## Sr-Tl-Mg compound SrTlMg in I4mm
ML-DFT (r2SCAN) results
permittivity at 633 nm (ε2): 18.0

## V-Ga-Fe-Ru compound V₁₂Ga₂₄Fe₅Ru₁₀ in I4/mmm
ML-DFT (r2SCAN) results
permittivity at 633 nm (ε2): 24.8

## Sr2Nb2O5P in P4/mmm
ML-DFT (r2SCAN) results
permittivity at 633 nm (ε2): 1.5

## zirconium iridium boride Zr₃Ir₅B₂ in P6₃mc
ML-DFT (r2SCAN) results
permittivity at 633 nm (ε2): 25.9